Estimates, from a fitted model

For each compound: ML-estimated bandgap [eV]; ML-estimated enthalpy of formation [eV/atom]
Cs2Eu2B8P4O25 | 3.62 -2.78
CGa0.85Sn0.15 | 1.83 0.22
ZnAg4W3O12 (space group P-1) | 2.84 -1.56
Ba2Zn0.04Cd0.96TeO6 (space group I4/m) | 3.43 -2.27
Ga0.3Ge1.7Li0.5N3Zn0.5 | 3.39 -0.47
MgZn3BiPS8 | 2.19 -0.78
YFeGe1.94Pb0.06O7 | 2.48 -2.36
CuIn0.99Ga0.01Se2 | 1.02 -0.52
Al1.97Ga0.03O3 | 8.60 -3.47
Gd2BeSe4 | 2.11 -1.76
CsTbSe2 (space group R-3m) | 2.94 -2.00
AgBi2O3Cl | 2.42 -1.06
KBiTe2 (space group R-3m) | 0.62 -0.61
Mo1.98W0.02SBr2 | 1.57 -0.73
LaInSeS2 | 1.69 -1.58
RbFe(WO4)2 | 2.52 -2.12
K2SiZnSe4 | 3.05 -1.09
Ga0.71In0.29P0.81Sb0.19 | 1.60 -0.39
Sn0.4Al0.6O2 | 4.90 -2.62
CsGe0.26Sn0.74Br3 | 1.90 -1.35
Ba0.3Sr2.7V2O8 | 3.67 -3.06
Li3Cu2NbS6 | 1.92 -1.03
Ba5Sb2Cl2O9 | 3.85 -2.64
K2Hf3In3AgSe12 | 1.53 -1.09